Estimates for ideal, clean interfaces

Crystal, Theory, Remark, Work of separation [J m-2]
ZrC (100) [Fm3̄m] grown on Pt₂Si (100) [I4/mmm], ML-predicted r²SCAN+rVV10, -, 2.69
Fm-3m ScSe(100) on Fm-3m Li3Sb(110), ML-predicted r²SCAN+rVV10, this method failed a lab check: work of separation, 0.61
Cmcm TaB(010) on I4/mmm Pt2Si(112), ML-predicted r²SCAN+rVV10, -, 4.4
Mo-terminated Mo₃Si (001) (A15 type)–Ta (110) interface, ML-predicted r²SCAN+rVV10, "this method has passed no lab check, and failed one on pairs that react", 4.53
R-3m SrCN2(01-12) on Cmc21 Ge2ON2(110), ML-predicted r²SCAN+rVV10, -, 1.2
Li₂O (111) [Fm3̄m] grown on GeTe (111) [Fm3̄m], ML-predicted r²SCAN+rVV10, -, 0.31
TaAs₂ (201̄) [C2/m] grown on TiSe (101̄0) [P6₃/mmc], ML-predicted r²SCAN+rVV10, -, 1.5
KLaTe₂ (0001) [R3̄m] grown on Mg₃Sb₂ (0001) [P3̄m1], ML-predicted r²SCAN+rVV10, -, 0.7
SrZn₂P₂ (0001) [P3̄m1] grown on LiF (100) [Fm3̄m], ML-predicted r²SCAN+rVV10, -, 0.38
Imm2 Cu2GeTe3(010) on Pbcn Rh2S3(001), ML-predicted r²SCAN+rVV10, this method failed a lab check: work of separation, 1.02
Ti₃B₄ (001) [Immm] grown on Si (110) [Fd3̄m], ML-predicted r²SCAN+rVV10, this method failed a lab check: work of separation, 3.26
Pm-3m SrMg(111) on P4/mmm CoPt(100), ML-predicted r²SCAN+rVV10, -, 3.56
CrB₄ (100) [Pnnm] grown on Er (0001) [P6₃/mmc], ML-predicted r²SCAN+rVV10, -, 4.79
SnO₂ (100) [P4₂/mnm] grown on AgCu₂PS₄ (110) [Pmn2₁], ML-predicted r²SCAN+rVV10, -, 0.41
V₃B₄ (110) [Immm] grown on AuSn₄ (010) [Ccce], ML-predicted r²SCAN+rVV10, -, 1.95
Co₂B (110) [I4/mcm] grown on ZrTe₃ (101̄) [P2₁/m], ML-predicted r²SCAN+rVV10, -, 2.61
Im-3m Na(110) on P4/nmm AgLaOS(102), ML-predicted r²SCAN+rVV10, this method failed a lab check: work of separation, 0.66
HfB₂ (0001) [P6/mmm] grown on PtS (110) [P4₂/mmc], ML-predicted r²SCAN+rVV10, this method failed a lab check: work of separation, 4.13
LaH₂ (110) [Fm3̄m] grown on Sn (110) [I4₁/amd], ML-predicted r²SCAN+rVV10, -, 1.44
PdCoO₂ (0001) [R3̄m] grown on Fe₃Si (111) [Fm3̄m], ML-predicted r²SCAN+rVV10, -, 4.69
YGe₃ (021) [Cmcm] grown on SrCO₃ (001) [Pnma], ML-predicted r²SCAN+rVV10, this method failed a lab check: work of separation, 0.42
V (110) [Im3̄m] grown on ZrB₁₂ (110) [Fm3̄m], ML-predicted r²SCAN+rVV10, -, 5.93
Fd-3m HfW2(110) on P63/mmc Ti3AlC2(0001), ML-predicted r²SCAN+rVV10, -, 4.54
LaCu₂ (0001) [P6/mmm] grown on BaTe₂ (100) [I4/mcm], ML-predicted r²SCAN+rVV10, this method failed a lab check: work of separation, 1.96
Ag (111) [Fm3̄m] grown on In (001) [I4/mmm], ML-predicted r²SCAN+rVV10, -, 1.56
Ag (100) [Fm3̄m] grown on Bi₂Te₂Se (0001) [R3̄m], ML-predicted r²SCAN+rVV10, this method failed a lab check: work of separation, 0.8
Bi₂Ru₂O₇ (110) [Fd3̄m] grown on CdF₂ (110) [Fm3̄m], ML-predicted r²SCAN+rVV10, this method failed a lab check: work of separation, 1.59
RuAl (100) [Pm3̄m] grown on TiNiSn (110) [F4̄3m], ML-predicted r²SCAN+rVV10, this method failed a lab check: work of separation, 4.66
Pm-3m ScAl3(100) on F-43m CdTe(100), ML-predicted r²SCAN+rVV10, this method failed a lab check: work of separation, 0.88
La₂BiO₂ (101) [I4/mmm] grown on Sb₂Te (0001) [P3̄m1], ML-predicted r²SCAN+rVV10, -, 0.83
NbN (101̄1) [P6̄m2] grown on SrGa₄ (101) [I4/mmm], ML-predicted r²SCAN+rVV10, -, 2.66
Co (110) [Fm3̄m] grown on K₂O (110) [Fm3̄m], ML-predicted r²SCAN+rVV10, this method failed a lab check: work of separation, 1.49